Output of a DFT surrogate for known or invented materials (not calculations):

Compound	Symmetry	Functional	Energy of cohesion [eV atom⁻¹]
B4Dy3Ir7Pd7Sr3	No. 156	ML-r²SCAN	5.76